{"compound": "Be2RbCl3", "space_group": "Cmcm", "method": "ML-r2SCAN + SOC", "spin splitting of the valence band [meV]": 0.00}
{"compound": "LaBiGeO5", "space_group": "Pbca", "method": "ML-r2SCAN + SOC", "spin splitting of the valence band [meV]": 0.00}
{"compound": "InPd2Hf2P", "space_group": "I-42d", "method": "ML-r2SCAN + SOC", "spin splitting of the valence band [meV]": 7.66}
{"compound": "C7H8O2Se2", "space_group": "P2_1/c", "method": "ML-r2SCAN + SOC", "spin splitting of the valence band [meV]": 0.00}
{"compound": "Cs2(HF)4(HF2)F", "space_group": "P21/c", "method": "ML-r2SCAN + SOC", "spin splitting of the valence band [meV]": 0.00}
{"compound": "Am2Ba3TeO9", "space_group": "P-3m1", "method": "ML-r2SCAN + SOC", "spin splitting of the valence band [meV]": 0.00}
{"compound": "Sc2K4Se2S3", "space_group": "C2/m", "method": "ML-r2SCAN + SOC", "spin splitting of the valence band [meV]": 0.00}
{"compound": "C21H23SbO5Mo", "space_group": "P1", "method": "ML-r2SCAN + SOC", "spin splitting of the valence band [meV]": 6.68}
{"compound": "AgNa2RbBr4", "space_group": "Cmcm", "method": "ML-r2SCAN + SOC", "spin splitting of the valence band [meV]": 0.00}
{"compound": "ScNa2CsCl6", "space_group": "R3", "method": "ML-r2SCAN + SOC", "spin splitting of the valence band [meV]": 3.95}
{"compound": "FrK2F3", "space_group": "P-3m1", "method": "ML-r2SCAN + SOC", "spin splitting of the valence band [meV]": 0.00}
{"compound": "K4RbCl5", "space_group": "Immm", "method": "ML-r2SCAN + SOC", "spin splitting of the valence band [meV]": 0.00}
{"compound": "HgMgO2", "space_group": "P3m1", "method": "ML-r2SCAN + SOC", "spin splitting of the valence band [meV]": 9.68}
{"compound": "HgYCsTe3", "space_group": "Cmcm", "method": "ML-r2SCAN + SOC", "spin splitting of the valence band [meV]": 0.00}
{"compound": "Ti2Mg2SrO7", "space_group": "I4/mmm", "method": "ML-r2SCAN + SOC", "spin splitting of the valence band [meV]": 0.00}
{"compound": "Ba6Ge2NF", "space_group": "Cm", "method": "ML-r2SCAN + SOC", "spin splitting of the valence band [meV]": 3.45}